{"formula": "Fe6CuMoPt4", "sg": "R-3m", "xc": "ML-r²SCAN", "bulk elastic modulus [GPa]": 201}
{"formula": "RbKCuP", "sg": "Pnma", "case": "(102) surface", "xc": "ML-r2SCAN+rVV10", "surface energy γ [J/m^2]": 0.42}
{"formula": "tetragonal CdBeSi2N4", "sg": "I-4", "case": "cadmium-on-beryllium antisite", "xc": "ML-HSE", "remark": "further charges may be stable", "trap level E_t − E_v (0/-) [eV]": 4.29}
{"formula": "Y(0001) on CaTiO3(100) (orthorhombic perovskite structure)", "xc": "ML-r2SCAN+rVV10", "remark": "this method failed a lab check", "interfacial work of separation [J/m^2]": 2.37}